This document contains no calculations or measurements, only machine-learned estimates of what each named method would give. Some random noise has been added.

With exchange and correlation described by ML-r²SCAN+rVV10, the work of adhesion (energy per area to part the interface into relaxed surfaces, leaving the impurity where the energy is lower) for a film of Ni (001) on PdCoO₂ (011̄2) with 10.9 atoms/nm² of Si at the interface (remark: this method has passed no lab check, and failed one on pairs that react) is about 3.1 J m⁻².
With the ML-HSE06 functional, the association energy (neutral pair from neutral constituents, isolated defects minus complex) for a sodium interstitial defect complexed with a hydrogen interstitial defect in diamond-cubic germanium works out to 0.97 eV.
Question: For Zn at a site normally held by Si placed at the TaC-on-Si (110) interface (remark: an idealized interface), what is the interface segregation energy in ML-r2SCAN? Answer: -1.8 eV.
Question: For the interface between Ce (001) and Zr-terminated ZrB₂ (0001) containing H at an areal density of 2.9 nm^-2 (remark: this method has passed no lab check, and failed one on pairs that react), what is the interfacial work of separation (both surfaces relaxed, impurity retained by the one that binds it more strongly) in ML-r²SCAN+rVV10? Answer: about 2.7 J m⁻².
If you need the pair binding energy for neutral defects (positive if bound) for a defect pair of tin at the silicon position and interstitial sulfur in zinc-blende Si₀.₅Ge₀.₅ (chemically ordered alloy), ML-HSE06 gives 0.08 eV.
For Re (0001) in contact with MgO (110) across an interface containing 5.7e14 atoms/cm² of F (remark: not checked against measurements), the film-substrate work of separation (including relaxation, with the impurity remaining on the surface where it is more stable) expected from ML-r2SCAN is about 1.9 J m⁻².
The ML-r2SCAN value of the relaxed work of separation for a film of Co (0001) on baddeleyite-type ZrO₂ (001) with S at a coverage of 0.27 ML at the interface (remark: not checked against measurements) is 0.0 J m⁻².
With exchange and correlation described by ML-HSE06, the pair binding energy for neutral pair from neutral constituents (positive = bound) for a lithium–selenium defect pair (Li<sub>i</sub>–Se<sub>P</sub>) in zinc-blende InP is 0.2 eV.
Estimated pairing energy (> 0 is attractive) for neutral defects for the Nb_i-S_i complex in zinc-blende gallium antimonide (ML-HSE06): about 1.2 eV.
Q: What is the ML-HSE06 E_bind for neutral pair from neutral constituents (isolated defects minus complex) for the (Pdᵢ + F_Ge) complex in zinc-blende SiGe (atomically ordered alloy)? A: 2.7 eV.
